ML estimates for known or invented materials (not first-principles results):

| crystal | method | n-SBH [eV] |
|---|---|---|
| CuPd (110) coating on LiF (001) | ML-r2SCAN+rVV10 with HSE06 band edges | 6.4 |
| AgMg (110) coating on anatase-type TiO2 (101) | ML-r2SCAN+rVV10 with HSE06 band edges | 0.1 |